Machine-learning estimates, not calculations

{"formula": "zinc-blende SiC", "case": "complex of carbon replacing a silicon atom and gallium at a carbon site", "xc": "ML-HSE06", "remark": "shallow levels aren't counted", "energy of the +2/+1 transition above the valence band top [eV]": 0.24}
{"formula": "zinc-blende GaAs", "case": "substitutional Ti on the Ga sublattice paired with a H atom at an interstitial site", "xc": "ML-estimated HSE06", "remark": "shallow levels aren't counted", "transition level above valence band (0/-1) [eV]": 1.25}
{"formula": "Y2O3", "case": "Nb_int in charge state +5, bixbyite", "xc": "ML-r2SCAN", "migration energy [eV]": 2.01}
{"formula": "β-Ga2O3", "case": "substitutional Si on the Ga site with Si at a site normally held by Ga as its nearest neighbour", "xc": "ML-estimated HSE06", "pair binding energy (Si_Ga(+1) + Si_Ga(+1) → Si_Ga–Si_Ga(+2)) [eV]": -0.3}
{"formula": "wurtzite BeO", "case": "first-neighbour pair formed by Cl at a site normally held by O and one C atom in an interstitial position", "xc": "ML-HSE06", "binding energy (positive if they attract) (Cl_O(+1) + C_i(-2) → Cl_O–C_i(-1)) [eV]": 2.82}
{"formula": "monoclinic ZrO2", "case": "Sc on Zr's site next to Se on O's site", "xc": "ML-HSE06", "binding energy, neutral complex from neutral partners [eV]": 1.47}
{"formula": "zinc-blende GaP", "case": "0 state of interstitial Ge", "xc": "ML-HSE06", "hopping barrier for long-range diffusion [eV]": 0.82}
{"formula": "α-Al2O3", "case": "extra N atom between lattice sites with Ca at a site normally held by Al as its nearest neighbour", "xc": "estimated HSE06", "binding energy evaluated at mid-gap [eV]": -0.05}
{"formula": "orthorhombic YF3", "case": "Hf in interstitial configuration with charge +2", "xc": "ML-predicted r2SCAN", "energy barrier for diffusion (excluding formation) [eV]": 1.76}
{"formula": "Y3Al5O12", "sg": "Ia-3d", "case": "interstitially diffusing Ni carrying total charge +3, garnet", "xc": "ML-r2SCAN", "diffusion barrier [eV]": 0.94}
{"formula": "fluorite CaF2", "case": "complex of substitutional P on the F sublattice and interstitial Co", "xc": "ML-HSE06", "remark": "shallow levels aren't counted", "transition level above valence band (-2/-3) [eV]": 9.07}
{"formula": "HfO2", "sg": "P21/c", "case": "Se_O–V_O pair, q = +2, monoclinic", "xc": "ML-estimated HSE06", "migration barrier [eV]": 2.74}
{"formula": "hexagonal GaN", "case": "Sn in place of one Ga atom next to a Cl interstitial", "xc": "ML-estimated HSE06", "binding energy (positive if they attract) (Fermi level at the valence band's top) [eV]": -0.61}
{"formula": "OZn", "case": "In on the Zn site paired with vanadium at an interstitial site", "xc": "estimated HSE", "binding energy Eb (positive if bound) for In(Zn)⁺¹ + vanadium(i)⁺¹ ⇌ (In(Zn)-vanadium(i))⁺² [eV]": -0.5}
{"formula": "bulk 2H-MoS2", "case": "complex of a H atom at an interstitial site and a Na interstitial", "xc": "ML-predicted HSE06", "pair binding energy at total charge +2 [eV]": -0.32}
{"formula": "Si-I", "case": "interstitial Cu next to interstitial Li", "xc": "ML-estimated HSE06", "pair binding energy at total charge 0 [eV]": 0.41}
{"formula": "quartz-type GeO2", "case": "Mg on Ge's site next to Ti on Ge's site", "xc": "ML-predicted HSE06", "fixed-charge binding energy for Mg_Ge(-1) + Ti_Ge(0) → Mg_Ge–Ti_Ge(-1) [eV]": 0.49}
{"formula": "Ge", "sg": "Fd-3m", "case": "Si hopping via vacancies, diamond-cubic, on Ge's site, paired with a vacancy of Ge, charge -2", "xc": "ML-r2SCAN", "long-range migration barrier [eV]": 1.2}
{"formula": "rhombohedral LiTaO3", "case": "interstitial Pt atoms [0]", "xc": "estimated HSE06", "migration barrier [eV]": 1.14}
{"formula": "wurtzite AlN", "case": "0 state of interstitially diffusing Mg", "xc": "estimated r2SCAN", "diffusion barrier [eV]": 1.24}
{"formula": "rutile TiO2", "case": "Ti-site As with an adjacent Ti vacancy, q = -3", "xc": "surrogate HSE06", "diffusion barrier [eV]": 1.88}
{"formula": "cubic In2O3", "case": "complex of Sc at an In site and a F_i interstitial", "xc": "ML-predicted HSE06", "binding energy with the Fermi level at the host's own trapped hole's level [eV]": 0.44}
{"formula": "zinc-blende ZnTe", "case": "Ti_Zn-H_i pair", "xc": "ML-estimated HSE06", "binding energy (positive if they attract) (between neutral defects) [eV]": 1.47}
{"formula": "rutile SnO2", "case": "Fe_Sn-C_i pair", "xc": "ML-predicted HSE06", "binding energy for Fe_Sn(0) + C_i(+2) → Fe_Sn–C_i(+2) [eV]": 0.84}
{"formula": "SiGe, ordered as zinc blende (the real alloy is random)", "case": "boron in place of one silicon atom next to palladium at a germanium site", "xc": "surrogate HSE06", "charge-neutral pair binding energy [eV]": 0.6}
{"formula": "low quartz (SiO2)", "case": "Be on the Si sublattice and the N_i defect on neighbouring sites", "xc": "ML-HSE06", "binding energy for E_F pinned at the valence band's top [eV]": 3.32}
{"formula": "Hf0.5Zr0.5O2 in hafnia's polar orthorhombic form, with Hf and Zr in alternate (001) planes", "case": "W on the Hf sublattice directly beside Ti on the Zr sublattice", "xc": "estimated HSE06", "remark": "shallow levels aren't counted", "transition level above valence band (+3/+2) [eV]": 0.31}
{"formula": "MgO", "sg": "Fm-3m", "case": "substitutional Ga on the Mg sublattice beside Cd on the Mg site", "xc": "surrogate HSE06", "binding energy (positive if they attract) (Cd_Mg(0) + Ga_Mg(+1) → Cd_Mg–Ga_Mg(+1)) [eV]": 0.06}
{"formula": "β-Si3N4", "case": "V_N vacancy beside Te substituting for N", "xc": "ML-predicted HSE06", "remark": "shallow levels aren't counted", "+1/0 level, VBM-referenced [eV]": 2.12}
{"formula": "bulk hexagonal BN", "case": "Au on interstitial sites, q = 0", "xc": "surrogate r2SCAN", "migration energy [eV]": 0.25}
{"formula": "c-BAs", "case": "Mg at a B site next to a H interstitial", "xc": "ML-predicted HSE06", "equilibrium binding energy at mid-gap [eV]": 1.01}
{"formula": "2H-WSe2", "case": "Be on W's site next to Fe on W's site", "xc": "ML-predicted HSE06", "binding energy of the 0 complex [eV]": 0.46}